Estimated by a model fitted to DFT

Calculations on interstitial Be adjacent to an Al substitutional on Hf (Beᵢ–Al_{Hf}) in monoclinic HfO₂ with estimated DFT-HSE06 yield a pair binding energy (Al_{Hf}⁻¹ + Beᵢ⁺² ⇌ (Al_{Hf}-Beᵢ)⁺¹, isolated defects minus complex) of 1.47 eV. Calculations on a B substitutional on C adjacent to an Au substitutional on C (BC–AuC) in 4H-SiC with ML-predicted DFT-HSE06 (remark: shallow levels aren't counted) yield a trap level Et − Ev (−1/−2) of 2 eV.